Machine-learning estimates, not calculations

Compound	Theory	Remark	Result
rhombohedral ZnPdF$_6$ (0001)/orthorhombic SrCO$_3$ (100) interface	estimated r²SCAN+rVV10	-	separation work 0.85 J/m2
Al (001)/CuAl2-type Mo$_2$B (101) interface	estimated r²SCAN+rVV10	this method has passed no lab check, and failed one on pairs that react	ideal work of separation (W$_{sep}$) 4.1 J/m2
orthorhombic YAlO$_3$ (001)/cubic InP (110) interface	estimated r²SCAN+rVV10	-	separation work 0.87 J/m2
trigonal CaI$_2$ (0001)/orthorhombic Bi$_2$SiO$_5$ (100) interface	estimated r²SCAN+rVV10	-	separation work 0.18 J/m2
cubic VN (100)/hexagonal NbGe$_2$ (0001) interface	estimated r²SCAN+rVV10	-	separation work 2.03 J/m2
Pm-3m SrTiO3(100) on Pa-3 PtP2(100)	estimated r²SCAN+rVV10	-	separation work 1.21 J/m2
rhombohedral Mo$_3$Te$_4$ (01$\bar{1}$2)/cubic TmAu (110) interface	estimated r²SCAN+rVV10	-	separation work 1.66 J/m2
Y (0001)/Ta-terminated aluminium diboride-type TaB$_2$ (0001) interface	estimated r²SCAN+rVV10	this method has passed no lab check, and failed one on pairs that react	ideal work of separation (W$_{sep}$) 3.34 J/m2